Estimates for ideal, clean interfaces

* TiGe2(010)/TbHg(111): ML-predicted r²SCAN+rVV10 work of separation 2.74 J/m²
* PtCoO2(0001)/NdPdBi(110): ML-predicted r²SCAN+rVV10 (remark: this method failed a lab check: work of separation) work of separation 3.95 J/m²